Estimates, from a fitted model

Each compound, then its ML-estimated Debye temperature [K]
Ca4Al2AgAs5: 301
CCo6Ti6: 445
Al5Co3: 589
Fe2Zr2O7: 562
Sr2Mn3(SeO)2: 259
RhP (Pnma): 417
YGa9Ni3: 374
S2Si4O: 377
TaH2: 394
TiNbTa0.8Cr0.2N3: 648
LaAu4Eu12: 130
Sr4Sb3: 194
SnV2S7: 259
Tl2Ni3: 231
LuB2CS2: 399
EuNb2B2C: 466
LaNiBN0.99C0.01: 406
Os0.6Ru0.4: 497
Yb3Sn: 170
PdRu3: 469
LuFe2B2C: 435
CsCl0.91I0.09: 164
NiCr1.8Rh0.2O4: 494
BaIn5: 184